Estimates from a network trained on simulations (not calculations).

When intermetallic Mn3Pd (001) in Pmmm, orthorhombic is calculated with ML-r2SCAN, the surface energy is 1.6 J/m².
When ordered Rb0.5Na0.5HO in P1, triclinic is calculated with ML-r2SCAN (remark: without LO-TO splitting), the highest zone-center phonon is 3451 cm⁻¹.
We ran ML-r2SCAN+U on Co3(BO3)(PO4) in Cm, monoclinic and found that its electron effective mass is 17 electron masses.
We ran ML-r2SCAN on Yb in dilute solid solution in Mo in Im-3m, cubic and found that its heat of solution from its element is 1.9 eV.
When Ca12Si3S16(SH)4 in P21212, orthorhombic is calculated with ML-r2SCAN, the predicted band gap is 3.0 eV.
We ran ML-r2SCAN+rVV10 with HSE06 band edges on the cubic ZrO2 (110)/pyrochlore Gd2Ti2O7 (110) heterojunction (remark: 4f levels left out) and found that its valence offset (film less substrate) is 0.7 eV.
When La dissolved in Co (hcp) at 750 K is calculated with ML-r2SCAN, the free energy of segregation to grain boundaries is -1.8 eV.
When ZrCo3Si2Ni6 in R3m, rhombohedral is calculated with ML-r2SCAN, the predicted band gap is 0.0 eV.
We ran ML-r2SCAN+rVV10 with HSE06 band edges on the tetragonal Ba3SiO5 (001)/tetragonal SnO2 (100) heterojunction and found that its valence offset (film less substrate) is 2.2 eV.
When intermetallic MgAg4Ga4 in C2/m, monoclinic is calculated with ML-PBEsol, the formation energy is 0.0 eV per atom.
When an In0.3125Al0.5Ga0.1875As/In0.3125Ga0.6875As0.5P0.5 heterostructure on In0.5Ga0.5As(001) is calculated with ML-HSE06+SOC (remark: this method failed a lab check), the hole barrier from the first layer into the second is -0.2 eV.
We ran ML-r2SCAN+rVV10 on amorphous 64.4ZrO2–14.9Ta2O5–20.7GeO2 (mol%) (remark: a learned potential made the glass) and found that its Young's modulus is 111 GPa.